Neither calculated nor measured, every value below is a machine-learned model's estimate of what the named method would find. Some random noise has been added.

Next is the first-neighbour pair formed by the Cl interstitial and the Cu interstitial in Si, where estimated HSE06 puts the binding energy (neutral pair relative to its separate neutral parts, positive if bound) at -0.7 eV.
With estimated HSE06, the pairing energy (isolated neutral defects minus neutral pair, positive if bound) for the C_i defect directly beside an interstitial Nb atom in silicon is 1.78 eV.
Estimated HSE06 predicts the stepwise interstitial binding energy for interstitial vanadium attached to a vacancy decorated with one As on adjacent substitutional sites in germanium (remark: all defects neutral) to be 3.9 eV.
Entry for a pair of adjacent defects in germanium comprising interstitial Ni and Pd on a host lattice site (remark: all defects neutral): estimated HSE06 binding energy = 1.35 eV.
Entry for the C_i defect immediately neighbouring an extra Li atom between lattice sites in SiGe, ordered as zinc blende (the real alloy is random): estimated HSE06 pair binding energy (neutral charge states, negative if unbound) = 1.37 eV.
As for the defect in germanium made by adding interstitial N to a dopant-vacancy complex of composition TeV, the interstitial binding energy (relative to the existing neutral cluster and a distant neutral interstitial, positive if bound) with estimated HSE06 comes out at 2.6 eV.
Note on substitutional Li with substitutional H on the Ge site as its nearest neighbour in Ge (Fd-3m): complex binding energy (sum of the two neutral formation energies minus that of the neutral pair) with estimated HSE06 is about 2.2 eV.
Based on estimated HSE06, the binding energy (cost of moving the two defects far apart, all species neutral) for one Ti atom in an interstitial position and an interstitial Pt atom in adjacent positions in the silicon lattice is estimated at 1.1 eV.
If you need the neutral binding energy (referenced to the two isolated neutral defects, positive if pairing is favoured) for a defect pair in SiGe, ordered as zinc blende (the real alloy is random) with a single Pt interstitial next to interstitial Pd, estimated HSE06 gives 0.8 eV.
